Approximate values: calculated results with some random noise added.

For Fm-3m ZrB12(110) on Ima2 Ca2Ga2O5(010) (remark: this method failed a lab check: a barrier's change between two metals on one substrate), the ΦBp at the approximate r²SCAN+rVV10 with HSE06 band edges level of theory is 3.49 eV.
With exchange and correlation described by approximate HSE06, the acceptor ionization energy (0/−1) for Hf on Si's site next to Si on N's site in β-Si3N4 (P63/m) is 3.40 eV.
Applied to Tl in place of Si at the interface of GaP on Si(001) (1.69×10¹⁴ per cm²), approximate r2SCAN gives the ΔE (substituting for Si in Si atomic layer 7, with respect to the main interfacial site) as 0.61 eV.
Approximate HSE06 | Be migration by the interstitial mechanism in Y2O3 (Ia-3, bixbyite, charge +2) | migration barrier in all three dimensions | 2.1 eV
The approximate HSE06 binding energy for neutral defects (energy cost of separating the pair) for Li on Mg's site next to Na on Mg's site in MgO (Fm-3m) is about 0.52 eV.
This section concerns P substituting for Si in atomic layer 1 of the interface between amorphous Ni0.50Si0.50 and Si (site 3, coordinated by 2 Ni and 2 Si, sample 2), whose electron SBH shift in approximate HSE06+SOC is -0.1 eV.
The approximate HSE06+SOC valence band offset (AlAs0.3125P0.6875 relative to GaAs0.4375P0.5625) for the AlAs1−xPx (x = 0.6875)–GaAs1−xPx (x = 0.5625) heterointerface on a (110) GaAs0.4375P0.5625 substrate is about -0.6 eV.
Our approximate r2SCAN estimate of the Q (diffusion) for V_Ru-mediated Mn_Ru diffusion in Ru (elemental ruthenium) is about 4.7 eV.
The conduction band offset (Al0.5Ga0.5N relative to Al0.25Ga0.75N) obtained with approximate HSE06+SOC for the AlxGa1−xN (x = 0.25)–AlxGa1−xN (x = 0.5) heterointerface on a (0001) AlN substrate is 0.2 eV.
